Estimated by a model fitted to DFT

{"compound": "film of Ga(010) on Re-terminated rhenium diboride-structured ReB₂(0001)", "method": "ML-estimated r2SCAN+rVV10", "remark": "this method has passed no lab check, and failed one on pairs that react", "work of separation [J/m²]": 3.6}
{"compound": "NdCd(111) on a Be(101̄0) substrate", "method": "ML-estimated r2SCAN+rVV10", "work of separation [J/m²]": 2.3}
{"compound": "P63/mmc C(0001) on Fd-3m SrPd2(111)", "method": "ML-estimated r2SCAN+rVV10", "work of separation [J/m²]": 0.8}
{"compound": "Pm-3m ZrRu(100) on Pm-3m TiIr3(100)", "method": "ML-estimated r2SCAN+rVV10", "work of separation [J/m²]": 5.4}
{"compound": "InN(0001)A on a CaAgP(0001) substrate", "method": "ML-estimated r2SCAN+rVV10", "work of separation [J/m²]": 2}
{"compound": "HfTe₂(0001) on a HoRh(111) substrate", "method": "ML-estimated r2SCAN+rVV10", "work of separation [J/m²]": 1.5}
{"compound": "P6222 NbSi2(0001) on P63/mcm Hf5Al3N(0001)", "method": "ML-estimated r2SCAN+rVV10", "work of separation [J/m²]": 3.8}
{"compound": "R-3m RbNdO2(10-14) on Pnma GdGaO3(001)", "method": "ML-estimated r2SCAN+rVV10", "work of separation [J/m²]": 1.2}
{"compound": "Ba₃SiO₅(001) on a NaRhO₂(101̄4) substrate", "method": "ML-estimated r2SCAN+rVV10", "work of separation [J/m²]": 0.7}
{"compound": "cubic ZrO₂(111) on a ZnF₂(100) substrate", "method": "ML-estimated r2SCAN+rVV10", "work of separation [J/m²]": 1.6}
{"compound": "Fm-3m LaS(100) on R-3m KTbS2(0001)", "method": "ML-estimated r2SCAN+rVV10", "remark": "this method failed a lab check: work of separation", "work of separation [J/m²]": 0.2}
{"compound": "V₃Sb(110) on a SrMg(110) substrate", "method": "ML-estimated r2SCAN+rVV10", "work of separation [J/m²]": 2.2}
{"compound": "Fm-3m Pb(100) on I4/mcm Ba3SiO5(001)", "method": "ML-estimated r2SCAN+rVV10", "remark": "this method failed a lab check: work of separation", "work of separation [J/m²]": 0.7}
{"compound": "Al(111) on an In₄Sn₃O₁₂(001) substrate", "method": "ML-estimated r2SCAN+rVV10", "remark": "this method failed a lab check: work of separation", "work of separation [J/m²]": 2.4}
{"compound": "ZrN(100) on a SrMg₂Sb₂(0001) substrate", "method": "ML-estimated r2SCAN+rVV10", "remark": "this method failed a lab check: work of separation", "work of separation [J/m²]": 1}
{"compound": "film of Al(111) on ζ-Fe2N-structured W₂C(101)", "method": "ML-estimated r2SCAN+rVV10", "remark": "this method has passed no lab check, and failed one on pairs that react", "work of separation [J/m²]": 3.4}
{"compound": "Hf₃Te₂(001) on a Bi₁₂GeO₂₀(100) substrate", "method": "ML-estimated r2SCAN+rVV10", "remark": "this method failed a lab check: work of separation", "work of separation [J/m²]": 0.3}
{"compound": "P-3m1 PdTe2(0001) on I4/m Nb5Se4(110)", "method": "ML-estimated r2SCAN+rVV10", "work of separation [J/m²]": 0.7}
{"compound": "film of Ca(111) on zabuyelite-structured Li₂CO₃(001)", "method": "ML-estimated r2SCAN+rVV10", "remark": "this method failed a lab check: a work of adhesion's change between two substrates", "work of separation [J/m²]": 0.5}
{"compound": "LaH₂(111) on a NbAu₂(112̄0) substrate", "method": "ML-estimated r2SCAN+rVV10", "work of separation [J/m²]": 2.5}
{"compound": "Pm-3n W(100) on Fm-3m Ca(100)", "method": "ML-estimated r2SCAN+rVV10", "work of separation [J/m²]": 2.5}
{"compound": "Fm-3m Pt(100) on I4/mcm Pt3Ge(101)", "method": "ML-estimated r2SCAN+rVV10", "work of separation [J/m²]": 3.7}
{"compound": "Pt(001) on ZnF2(110) (rutile structure)", "method": "ML-estimated r2SCAN+rVV10", "remark": "this method failed a lab check: a work of adhesion's change between two substrates", "work of separation [J/m²]": 0.6}
{"compound": "Sc₂C(011̄1) on a WSi₂(110) substrate", "method": "ML-estimated r2SCAN+rVV10", "work of separation [J/m²]": 3}
{"compound": "Pt3Sn(111) on TiO2(110) (brookite structure)", "method": "ML-estimated r2SCAN+rVV10", "remark": "this method failed a lab check: a work of adhesion's change between two substrates", "work of separation [J/m²]": 0.9}
{"compound": "monoclinic HfZrO₄(001) [ferroelectric hafnia (100)] on a HoN(100) substrate", "method": "ML-estimated r2SCAN+rVV10", "work of separation [J/m²]": 1.7}
{"compound": "HfSe₃(001) on a BaMoO₄(001) substrate", "method": "ML-estimated r2SCAN+rVV10", "work of separation [J/m²]": 0.3}
{"compound": "film of Fe(110) on Sn-terminated orthorhombic perovskite-structured SrSnO₃(010)", "method": "ML-estimated r2SCAN+rVV10", "remark": "this method failed a lab check: a work of adhesion's change between two substrates", "work of separation [J/m²]": 2.5}
{"compound": "SrS₂(112) on an AgBr(100) substrate", "method": "ML-estimated r2SCAN+rVV10", "work of separation [J/m²]": 0.7}
{"compound": "Li₃Sb(111) on a Ga₄GeO₈(201̄) substrate", "method": "ML-estimated r2SCAN+rVV10", "work of separation [J/m²]": 1.1}
{"compound": "Nd(0001) on a Ba₂In₂O₅(100) substrate", "method": "ML-estimated r2SCAN+rVV10", "remark": "this method failed a lab check: work of separation", "work of separation [J/m²]": 3.7}
{"compound": "PtCoO₂(0001) on a SiO₂(101) (I4̄2d) substrate", "method": "ML-estimated r2SCAN+rVV10", "remark": "this method failed a lab check: work of separation", "work of separation [J/m²]": 2.8}